Machine-learning estimates, not calculations

With ML-predicted HSE06, we obtain for Ge on Al's site next to Sr on Al's site in wurtzite AlN in P63mc a binding energy ((Ge_Al-Sr_Al) (q = 0) formed from Ge_Al (q = +1) + Sr_Al (q = -1), positive = bound) of 0.62 eV.
Calculations on As on N's site next to Cu on Ga's site in wurtzite GaN in P63mc with surrogate HSE06 yield a binding energy ((As_N-Cu_Ga) (q = -2) formed from As_N (q = 0) + Cu_Ga (q = -2), positive = bound) of 0.43 eV.
Calculations on Na hopping between interstitial positions in MgO (magnesium oxide) (1+ charge state) with estimated r2SCAN yield a migration barrier of 1.09 eV.
With surrogate HSE06, we obtain for Sc_Hf-Y_Zr in monoclinic ordered Hf0.5Zr0.5O2 in Pc, #7 (alloy in an ordered configuration) (remark: shallow levels aren't counted) a (0/-2) transition level above the valence band of 1.15 eV.
With ML-estimated HSE06, we obtain for Bi_Si-Cl_i in Si (silicon) (remark: shallow levels aren't counted) a (+2/0) transition level below the conduction band of 0.53 eV.
Calculations on Ca_Al-Co_i in alpha-alumina with ML-estimated HSE06 (remark: shallow levels aren't counted) yield a (-1/-2) double acceptor level below the conduction band of 0.63 eV.
With ML-estimated HSE06, we obtain for Mo migration by the interstitial mechanism in AlAs in F-43m (zinc-blende, charge 0) a migration barrier of 1.59 eV.
With surrogate HSE06, we obtain for Mn on Sn's site next to Sb on Sn's site in rutile SnO2 in P42/mnm a binding energy ((Mn_Sn-Sb_Sn) (q = +3) formed from Mn_Sn (q = +2) + Sb_Sn (q = +1), positive = bound) of -0.62 eV.
With ML-estimated HSE06, we obtain for B_Ga-N_i in CuAu-I ordered In0.5Ga0.5As (alloy in an ordered configuration) a binding energy ((B_Ga-N_i) (q = -1) formed from B_Ga (q = 0) + N_i (q = -1), positive = bound) of 0.67 eV.
Calculations on O on C's site next to W on C's site in 3C-SiC in F-43m with surrogate HSE06 (remark: shallow levels aren't counted) yield a (+2/+1) double donor level above the valence band of 1.69 eV.
With ML-predicted HSE06, we obtain for In_Hf-Y_Hf in monoclinic hafnium oxide in P21/c, #14 (remark: shallow levels aren't counted) a (0/-2) transition level above the valence band of 1.13 eV.
With estimated HSE06, we obtain for Ga_Zn-V_Zn in ZnTe (zinc telluride) a binding energy ((Ga_Zn-V_Zn) (q = -1) formed from Ga_Zn (q = +1) + V_Zn (q = -2), positive = bound) of 0.72 eV.
With surrogate HSE06, we obtain for Be_Zr-W_Zr in monoclinic zirconia in P21/c, #14 a binding energy ((Be_Zr-W_Zr) (q = +3) formed from Be_Zr (q = +1) + W_Zr (q = +2), positive = bound) of 0.19 eV.
Calculations on Al_Si-H_i in α-quartz silica in P3221, #154 with ML-estimated HSE06 yield a binding energy ((Al_Si-H_i) (q = +1) formed from Al_Si (q = 0) + H_i (q = +1), positive = bound) of 0.51 eV.
Calculations on La_Ge-Se_O in quartz-type germanium dioxide with surrogate HSE06 yield a binding energy ((La_Ge-Se_O) (q = 0) formed from La_Ge (q = 0) + Se_O (q = 0), positive = bound) of 1.52 eV.
With ML-HSE06, we obtain for Cl_O-Cl_O in cubic yttrium oxide (remark: shallow levels aren't counted) a (-1/-2) double acceptor level above the valence band of 5.65 eV.
With surrogate HSE06, we obtain for Ca_Sc-P_O in cubic scandium oxide in Ia-3, #206 (remark: shallow levels aren't counted) a (0/-2) transition level above the valence band of 3.11 eV.
With ML-predicted r2SCAN, we obtain for N hopping between interstitial positions in zircon-type hafnium silicate in I41/amd, #141 (1- charge state) a migration barrier of 1.22 eV.
Calculations on diffusion of Ca-site Ba via Ca vacancies in fluorite-type calcium fluoride in Fm-3m, #225 (2- charge state) with ML-r2SCAN yield a migration barrier of 2.71 eV.
With estimated r2SCAN, we obtain for diffusion of Pt-site F via Pt vacancies in Pt (platinum) a migration barrier of 0.63 eV.
With estimated HSE06, we obtain for C_O-Be_i in rhombohedral lanthanum aluminate in R-3c, #167 a binding energy ((C_O-Be_i) (q = +4) formed from C_O (q = +2) + Be_i (q = +2), positive = bound) of 0.07 eV.
With ML-estimated r2SCAN, we obtain for diffusion of C-site F via C vacancies in rock-salt titanium carbide in Fm-3m, #225 a migration barrier of 3.34 eV.
Calculations on Re_W-Be_i in 2H-tungsten diselenide with ML-estimated HSE06 yield a binding energy (neutral defects, positive = bound) of 0.46 eV.
With ML-predicted HSE06, we obtain for Mo_Ga-C_i in monoclinic gallium oxide a binding energy ((Mo_Ga-C_i) (q = +4) formed from Mo_Ga (q = +2) + C_i (q = +2), positive = bound) of -1.47 eV.
With ML-predicted HSE06, we obtain for Ta on B's site next to Ta on B's site in h-BN in P63/mmc a binding energy (neutral defects, positive = bound) of 1.61 eV.
Calculations on C_La-Ta_La in A-type lanthanum oxide with ML-HSE06 yield a binding energy ((C_La-Ta_La) (q = -4) formed from C_La (q = -5) + Ta_La (q = +1), positive = bound) of 1.78 eV.
With ML-estimated r2SCAN, we obtain for Pd migration by the vacancy mechanism in TaC in Fm-3m (rock-salt, on Ta's site, paired with a vacancy of Ta) a migration barrier of 4.22 eV.
Calculations on a pair made of a Zn atom occupying a Ga lattice site and a vanadium interstitial in GaP (gallium phosphide) with ML-predicted HSE06 yield a binding energy (Fermi level at the valence band maximum, positive = bound) of 1.01 eV.
With surrogate HSE06, we obtain for Li_Ti-Ta_Ti in anatase (titanium dioxide) (remark: shallow levels aren't counted) a (0/-2) transition level below the conduction band of 2.24 eV.
Calculations on C on Zn's site next to Sr on Zn's site in zinc-blende ZnS in F-43m with ML-HSE06 yield a binding energy ((C_Zn-Sr_Zn) (q = -2) formed from C_Zn (q = -2) + Sr_Zn (q = 0), positive = bound) of 0.69 eV.
With ML-estimated HSE06, we obtain for Hf_B-Cu_i in zinc-blende boron arsenide (remark: shallow levels aren't counted) a (+2/0) transition level above the valence band of 1.13 eV.
Calculations on Br on O's site next to Ga on Sn's site in α-SnO in P4/nmm with ML-estimated HSE06 yield a binding energy ((Br_O-Ga_Sn) (q = +1) formed from Br_O (q = +1) + Ga_Sn (q = 0), positive = bound) of 0.37 eV.